Predictions of a model fitted to DFT for possibly hypothetical materials (not first-principles results)

We ran ML-DFT (r2SCAN) on Mn2VO4 in Cm and found that its bulk modulus is 163 GPa. We ran ML-r2SCAN+rVV10 with HSE06 band edges on tetragonal GeO₂ (100) with a trigonal Ag₂F (101̄0) overlayer (remark: this method failed a lab check) and found that its electron barrier is 0.08 eV. When LaH₃ (lanthanum trihydride) in P4/mmm, #123 is calculated with ML-hybrid DFT (HSE06), the estimated band gap is 0.40 eV. We ran ML-HSE06 on a learned potential's paths on B diffusion via vacancies in B₃Al in P4̄m2, #115 (path: the easiest) and found that its migration barrier is 1.37 eV. When the MgPd₃(001) surface in I4/mmm, #139 is calculated with ML-DFT (r2SCAN), the work function is 4.62 eV. We ran ML-r2SCAN+rVV10 on a neutral Cu vacancy defect (Vac_Cu) in NaCuHfTeSe₂ in Cmcm, #63 (Cu-rich growth conditions) and found that its formation energy is 0.16 eV. When the LaSn₃–InAlAs₂ (110) interface is calculated with ML-DFT (r2SCAN), the interface energy is 0.17 J/m². We ran ML-DFT (r2SCAN) on Os2VSi in Fm-3m and found that its bulk modulus is 318 GPa. We ran ML-HSE06+SOC on the In₀.₆₂₅Ga₀.₃₇₅As₀.₅₆₂₅P₀.₄₃₇₅/Ga₀.₅Al₀.₅Sb heterojunction, (001) orientation, at the in-plane lattice constant of AlAs₀.₆₈₇₅Sb₀.₃₁₂₅ (remark: this method failed a lab check) and found that its hole barrier from the first layer into the second is -0.86 eV. We ran ML-r2SCAN+rVV10 with HSE06 band edges on the single-layer MoSi₂N₄/ZrSiS interface (remark: this method failed a lab check) and found that its electron barrier is 1.26 eV. When amorphous SiO₂/HfO₂ with a mixed-oxide dipole layer (75% Ca, 25% Po) is calculated with ML-DFT (r2SCAN) (remark: a learned potential made the glass; this method failed a lab check; the HfO2 is largely crystalline), the threshold shift is -0.982 V. We ran ML-r2SCAN+rVV10 on the Pt (001)–Si-terminated CoSi (111) interface (remark: this method failed a lab check) and found that its work of separation is 4.30 J/m².